Approximate values from a learned model for materials that may not exist:

Ge2NSTi4 in No. 1 / ML-r²SCANh / enthalpy of formation: -1.18 eV/atom